Surrogate-model predictions

Calculations on the nearest-neighbour pair of C occupying one O site and the Li-on-Al substitution in α-Al2O3 [R-3c] with ML-estimated HSE06 (remark: shallow levels aren't counted) yield a transition level below conduction band (+5/+4) of 7.72 eV.